Formula, Symmetry, Method, Predicted E_gap [eV]
Co2Mg3Ge4, #12, ML-DFT-HSE06, 0.0
Hf7S12, #2, ML-DFT-HSE06, 0.0
Zn3Al4O9, R-3, ML-GW (G0W0 from r2SCAN), 6.3
CrMo7Br16N14O2, #2, ML-DFT-HSE06, 1.7
Na3MnH8, #121, ML-DFT-HSE06, 3.6
Na21CaZr12O35(CO2), #8, ML-GW (G0W0 from r2SCAN), 3.0
Be3PN, #127, ML-GW (G0W0 from r2SCAN), 2.2
Li2CaHfO4, #152, ML-DFT-HSE06, 5.9
Pt2SnVSe6, #1, ML-DFT-HSE06, 0.1
Cs2TiSe4, #12, ML-DFT-HSE06, 2.3
LiAg4Cd9BeGa5Te20, #82, ML-DFT-HSE06, 1.6
Ge2SnH6, #71, ML-DFT-HSE06, 2.2
MgZr2Te3, #160, ML-evGW0, 0.3
Pb2TiO6, #58, ML-DFT-HSE06, 1.9
Y2RuF2, #1, ML-DFT-HSE06, 0.5
C4H4Zn2N20, #2, ML-DFT-HSE06, 4.6